Machine-learning estimates for possibly hypothetical materials (not first-principles results):

We ran ML-r²SCAN+U on the (001) surface of Ti3SnO8 in P2 (from the bulk band edges) and found that its ionization potential is 7.6 eV.
When a (10-10)-oriented surface of CaZnCoF6 in P-31c, No. 163 (from the bulk band edges) is calculated with ML-r²SCAN+U, the ionization potential is 6.6 eV.
When a (001)-oriented surface of Cu2ZnCSe2S2 in C2, No. 5 (from the bulk band edges) is calculated with ML-DFT (r2SCAN), the ionization potential is 5.0 eV.
We ran ML-r²SCAN+rVV10 on a (100)-oriented surface of C10H12FeN6O2PdTe4 in P-1, No. 2 (from the bulk band edges) and found that its ionization potential is 4.2 eV.
We ran ML-hybrid DFT (HSE06) on a (010)-oriented surface of RbMgMoF6 in Imma, No. 74 (from the bulk band edges) and found that its ionization potential is 5.7 eV.
When a (210)-oriented surface of ZnGeO2 in Pna21, No. 33 (from the bulk band edges) is calculated with ML-DFT (r2SCAN), the ionization potential is 5.8 eV.
When a (001)-oriented surface of Mn2Pd3O8 in C2/m, No. 12 (from the bulk band edges) is calculated with ML-hybrid DFT (HSE06), the ionization potential is 6.8 eV.
We ran ML-hybrid DFT (HSE06) on a (11-23)-oriented surface of CuFe3O6 in R3, No. 146 (from the bulk band edges) and found that its ionization potential is 7.2 eV.
When a (100)-oriented surface of TeOH2 in P21, No. 4 (from the bulk band edges) is calculated with ML-hybrid DFT (HSE06), the ionization potential is 6.1 eV.
When a (001)-oriented surface of Ba2PN3 in Cmc21, No. 36 (from the bulk band edges) is calculated with ML-DFT (r2SCAN), the ionization potential is 1.9 eV.
When a (210)-oriented surface of Rb3SnClF4 in Fm-3m, No. 225 (from the bulk band edges) is calculated with ML-hybrid DFT (HSE06), the ionization potential is 4.8 eV.
When a (001)-oriented surface of CsAlCl4 in Pnma, No. 62 (from the bulk band edges) is calculated with ML-hybrid DFT (HSE06), the ionization potential is 8.5 eV.
We ran ML-r²SCAN+U on the (11-1) surface of Ca2MgTa2O8 in C2/c (from the bulk band edges) and found that its ionization potential is 5.8 eV.
When the (110) surface of Ga2SbP in I-42d (from the bulk band edges) is calculated with ML-r²SCAN+rVV10, the ionization potential is 5.0 eV.
We ran ML-r²SCAN+rVV10 on a (010)-oriented surface of NiSeO4 in I222, No. 23 (from the bulk band edges) and found that its ionization potential is 8.7 eV.
When the (001) surface of LiCd3SiPSeS3 in Cmce (from the bulk band edges) is calculated with ML-hybrid DFT (HSE06), the ionization potential is 6.2 eV.
When a (201)-oriented surface of CsTlSbF5 in Cmcm, No. 63 (from the bulk band edges) is calculated with ML-DFT (r2SCAN), the ionization potential is 6.3 eV.
We ran ML-DFT (r2SCAN) on a (0001)-oriented surface of SrFeIrO6 in P-31c, No. 163 (from the bulk band edges) and found that its ionization potential is 3.8 eV.
When a (210)-oriented surface of SrSc2O4 in Fd-3m, No. 227 (from the bulk band edges) is calculated with ML-DFT (r2SCAN), the ionization potential is 4.9 eV.
When the (01-12) surface of Ba7Hf(AlO3)6 in R-3 (from the bulk band edges) is calculated with ML-DFT (r2SCAN), the ionization potential is 4.9 eV.
When a (001)-oriented surface of ordered Cd0.75Zn0.25Se in I-42m, No. 121 (from the bulk band edges) is calculated with ML-r²SCAN+rVV10, the ionization potential is 5.7 eV.
We ran ML-hybrid DFT (HSE06) on a (100)-oriented surface of GeSe2 in P21/c, No. 14 (from the bulk band edges) and found that its ionization potential is 6.3 eV.
When a (001)-oriented surface of Ba3Y4O9 in P42/mcm, No. 132 (from the bulk band edges) is calculated with ML-hybrid DFT (HSE06), the ionization potential is 3.9 eV.
We ran ML-DFT (r2SCAN) on a (0001)-oriented surface of K2RuF6 in P-3m1, No. 164 (from the bulk band edges) and found that its ionization potential is 5.1 eV.